Predictions of a model fitted to DFT.

We ran ML-r²SCAN on a film of Pd$_{3}$Cu on Al$_{2}$O$_{3}$, with 7 O/nm² at the interface (remark: a learned potential made the glass) and found that its unrelaxed work of adhesion is 1.77 J m⁻².
We ran ML-r2SCAN+rVV10 with HSE06 band edges on a CuBSe$_{2}$(101)/SrCN$_{2}$(01$\bar{1}$2) junction and found that its valence band step from SrCN$_{2}$ to CuBSe$_{2}$ is 1.43 eV.
We ran ML-HSE06 on Ag2HgGeO4 [Fmm2] and found that its estimated VBM–CBM gap is 0.61 eV.
When ThSiS$_{4}$(001) surface [I4$_{1}$/a] is calculated with ML-r²SCAN, the surface formation energy is 0.36 J m⁻².
We ran ML-HSE06 + spin-orbit coupling on the interface of In$_{0.3125}$Ga$_{0.6875}$As$_{0.375}$P$_{0.625}$ with InGaP (In content 56.25%) (substrate: GaAs(001)) (remark: this method failed a lab check) and found that its conduction band step from In$_{0.3125}$Ga$_{0.6875}$As$_{0.375}$P$_{0.625}$ to In$_{0.5625}$Ga$_{0.4375}$P is 0.05 eV.
We ran ML-r²SCAN on Ta$_{3}$V$_{2}$Cr$_{4}$ [Imma] and found that its G-modulus is 87 GPa.
We ran ML-r2SCAN with hybrid band edges on the GaN–Be$_{0.9}$Ga$_{0.1}$O$_{1.05}$ interface (remark: a learned potential made the glass; this method failed a lab check) and found that its ΔE$_{c}$ (barrier for electrons) is 2.56 eV.
We ran ML-r2SCAN+U on NaNiTa3O9 [R3] and found that its m$_{h}$* is 5.1 m0.
We ran ML-r²SCAN on La$_{2}$IrZn [P2$_{1}$/m] and found that its estimated VBM–CBM gap is 0.00 eV.
When Pr$_{7}$C$_{3}$Br$_{10}$ [P$\bar{1}$] is calculated with ML-HSE06 (remark: 4f levels left out), the estimated VBM–CBM gap is 0.11 eV.
When GaAlSe3 [R3m] is calculated with ML-r2SCAN+rVV10, the m$_{e}$* is 0.208 m0.
We ran ML-r2SCAN+rVV10 on amorphous Y$_{0.8}$Zr$_{0.11}$Bi$_{0.09}$O$_{1.56}$ (remark: a learned potential made the glass) and found that its formation energy per atom is -3.60 eV/atom.
We ran ML-r²SCAN on Na$_{3}$Ca$_{5}$H$_{13}$ [P$\bar{4}$2m] and found that its ε$_{inf}$ is 3.46.
When SrAl14O22 [P63mc] is calculated with ML-r²SCAN, the static dielectric constant is 12.1.
When Zr2Si on AlGaSb2(001) is calculated with ML-r²SCAN, the interface energy E$_{int}$ is 0.56 J m⁻².
When Y$_{6}$SiSn$_{11}$Au [P$\bar{6}$m2] is calculated with ML-r²SCAN, the bulk elastic modulus is 67 GPa.
When Sr$_{2}$CuCrO$_{6}$(001) surface [I4/m] is calculated with ML-r²SCAN, the surface formation energy is 0.92 J m⁻².
When monolayer MoS2 on ZrTe2 is calculated with ML-r2SCAN+rVV10, the rigid work of separation is 0.26 J m⁻².
When PbSnO3/La0.5Bi0.5In0.5Lu0.5O3 on Ba0.5Pb0.5ZrO3(001) is calculated with an ML model of a dielectric-dependent hybrid + spin-orbit coupling (remark: this method failed a lab check), the valence band step from La$_{0.5}$Bi$_{0.5}$In$_{0.5}$Lu$_{0.5}$O$_{3}$ to PbSnO$_{3}$ is -0.12 eV.
When Mg$_{3}$La/β-Ga$_{2}$O$_{3}$(100) is calculated with ML-r²SCAN, the interface energy E$_{int}$ is -5.43 J m⁻².
We ran ML-r2SCAN+rVV10 with HSE06 band edges on interstitial Se in SrB2Se4 [C2/m] (in the growth that favours it most) (remark: further charges may be stable) and found that its formation energy with the Fermi level at midgap is 0.59 eV.
When the interface of In$_{0.9375}$Al$_{0.0625}$As$_{0.75}$Sb$_{0.25}$ with InAlAs (In content 43.75%) (substrate: InP(001)) is calculated with ML-HSE06 + spin-orbit coupling (remark: this method failed a lab check), the conduction band step from In$_{0.9375}$Al$_{0.0625}$As$_{0.75}$Sb$_{0.25}$ to In$_{0.4375}$Al$_{0.5625}$As is 0.61 eV.
When the polonium–mercury anti-site defect pair in Hg$_{2}$NiPoO$_{6}$ [R$\bar{3}$] (charge: 0) is calculated with ML-r2SCAN+U, the formation energy of a pair of neighbouring anti-site defects is 1.26 eV.
When NaPdBiO$_{4}$ [Imma] is calculated with ML-r²SCAN (remark: without LO-TO splitting), the top zone-centre optical mode is 568 cm^-1.